ML-r2SCAN on a learned potential's paths gives yttrium diffusion via vacancies in Y4Ru3In (P4/mmm, tetragonal) (path: the easiest) an Em of 0.94 eV.

ML-DFT-r2SCAN gives Se-Te-Ta glass (28 at.% Te and 26 at.% Ta, balance Se) (remark: a learned potential made the glass) a static relative permittivity εr of 19.2.

ML-r2SCAN+rVV10 with HSE06 band edges gives Se on Sr's site in Sr5TeSe4 (I4/m) (remark: further charges may be stable) a (+/0) donor level above the valence band of 0.42 eV.

ML-DFT-r2SCAN gives Ni2InSi (Pmm2, orthorhombic) a shear modulus of 56 GPa.

ML-DFT-r2SCAN predicts that Hf2TaCu (P4/mmm, tetragonal) has a formation energy per atom of 0.00 eV/atom.

ML-DFT-HSE06 gives interstitial oxygen (O_i) in Sc12MoWO24 (Pmmn, orthorhombic) (remark: further charges may be stable) a (+/0) donor level above the valence band of 1.08 eV.

ML-DFT-r2SCAN predicts that AcIrF7 (P21, monoclinic) has an ε_inf of 2.64.

ML-r2SCAN+rVV10 predicts that tantalum niobium titanium oxide glass (Ta0.84Nb0.08Ti0.08O2.46) (remark: a learned potential made the glass) has a formation energy relative to the pure elements of -3.03 eV/atom.

ML-r2SCAN+rVV10 with HSE06 band edges gives Cs2HgO2(110) (I4/mmm)/SrBi2O4(100) (C2/m) a VBO (film − the substrate) of 0.24 eV.

ML-r2SCAN+U predicts that Cu3MgO6 (P21/c, monoclinic) has a bulk modulus K of 124 GPa.

ML-DFT-r2SCAN predicts that Fe3Si (Cmmm) has a plasma frequency of 5.59 eV.

ML-r2SCAN with HSE06 band edges predicts that a missing oxygen atom (V_O) in CuDyO2 (R-3m, rhombohedral) (in the growth that favours it most) (remark: further charges may be stable) has a formation energy for EF in the middle of the band gap of 4.08 eV.

ML-r2SCAN+rVV10 gives Pd(111) bonded to Nb-ended NbB2(0001) (remark: this method failed a lab check) a separation work of 5.49 J/m².

ML-DFT-r2SCAN gives the (210) facet of GeNb2Mo4S12 (Pnnm, orthorhombic) a surface energy per unit area of 0.73 J/m².

ML-DFT-r2SCAN predicts that ZnAlSi2N4 (Pc, monoclinic) has a bulk modulus K of 212 GPa.

ML-HSE06 on a learned potential's paths predicts that Se migration by the interstitial mechanism in Cs3BSe3 (R-3c) (path: the easiest) has an Em of 0.48 eV.

ML-HSE06 with spin–orbit coupling gives the junction between Ge0.96875Si0.03125 and Si0.1875Ge0.71875Sn0.09375 grown on Si0.5Ge0.5(110) (remark: this method failed a lab check) a CBO (second layer − the first layer) of -0.19 eV.

ML-r2SCAN and r2SCAN+rVV10 predicts that ZnGaBiTe4 (I-4) has a static relative permittivity of 19.9.

ML-DFT-r2SCAN gives SiO2/HfO2 (amorphous, oxide dipole layer with Tb/Zr = 75/25) (remark: a learned potential made the glass; this method failed a lab check; the HfO2 is largely crystalline) a threshold voltage shift ΔVth of -0.332 V.

ML-DD-RSH-CAM predicts that gallium on the sulfur site (Ga_S) in GaCuS4 (I-42d, tetragonal) (remark: further charges may be stable) has a (0/-) acceptor level above the valence band of 1.71 eV.

ML-DFT-r2SCAN gives the interface between largely disordered LaSr and amorphous Al2O3, with 4.5 O/nm² at the interface (remark: a learned potential made the glass; this method failed a lab check) an effective metal work function of 3.08 eV.

ML-DFT-r2SCAN predicts that amorphous Mo82Si11Sr7 oxynitride with 38% N (remark: a learned potential made the glass) has a static relative permittivity εr of 18.1.

ML-r2SCAN+rVV10 gives amorphous Si78Pt17P5 oxide (remark: a learned potential made the glass) a Young's modulus of 65 GPa.

ML-r2SCAN with HSE06 band edges predicts that In on Bi's site in AgBi3O2(PO4)2 (P1) (remark: further charges may be stable) has a (0/-) acceptor level above the valence band of 2.37 eV.

ML-r2SCAN, quasi-harmonic to first order predicts that Ir10Be11Zn5 (P4/mmm) has a r²SCAN orientation-averaged coefficient of linear thermal expansion at 300 K of 8.4 10⁻⁶/K.

ML-DFT-r2SCAN predicts that Sr2MnSnO6 (Fm-3m) has an orientation-averaged linear expansion coefficient α(300 K) of 8.5 10⁻⁶/K.

ML-r2SCAN with HSE06's shift predicts that SiZrON glass (26.8 at.% Si, 7.6 at.% Zr, 59.8 at.% O and 5.9 at.% N) (remark: a learned potential made the glass; this method failed a lab check) has an estimated optical gap E_opt from Tauc extrapolation of 5.08 eV.

ML-DFT-r2SCAN predicts that a neutral missing oxygen atom (Va_O) in NiFe3V4(BO3)8 (P1, triclinic) (O-rich) has a formation energy of 4.83 eV.

ML-r2SCAN+U predicts that Na3LiCrSbO6 (C2, monoclinic) has an electron band mass of 0.56 m₀.

ML-r2SCAN+rVV10 predicts that a neutral missing nitrogen atom (V_N) in O5ZrN4 (P2/m, monoclinic) (N-rich) has a formation energy of 0.55 eV.

ML-DFT-HSE06 predicts that Be3GeTe2F6 (C2, monoclinic) has an ε_inf of 3.75.

ML-r2SCAN and r2SCAN+rVV10 gives Sr6Te5S (C2/m, monoclinic) an ε_inf of 5.22.